These calculated values have been blurred a little, so none is exact

monoclinic HfO2, Ba_Hf-Si_Hf complex
functional: approximate HSE06
remark: the host may rearrange around Ba_Hf–Si_Hf(+1); a lower state of Ba_Hf–Si_Hf(+1) may be missing; the host may rearrange around Ba_Hf–Si_Hf(0)
(+1/0) level measured from the valence band maximum: 0.58 eV